Estimated by a model fitted to DFT

ML-estimated DFT-HSE06 run on 4H-SiC [P63mc], B on Si's site next to interstitial N finished: binding energy (positive if they attract) (Fermi level at the valence band's top) = 2.97 eV